Predictions of a model fitted to DFT for real and hypothetical materials (not simulated directly):

At the ML-r2SCAN level, triclinic francium scandium uranium oxide (FrScUO₆) (P-1) shows an estimated band-gap energy of 1.76 eV.

According to ML-r2SCAN, orthorhombic Ce₃Fe₃CoNi₁₃H₁₄ (Fdd2) has an estimated band-gap energy of 0.00 eV.